Approximate values from a learned model for real and hypothetical materials.

LiSbN2 (space group #122) was studied in ML-HSE06, where its optical permittivity ε_opt equals 5.09.

Ba2Ca(BO3)2 (space group #166) was studied in ML-r2SCAN, where its optical permittivity ε_opt equals 3.20.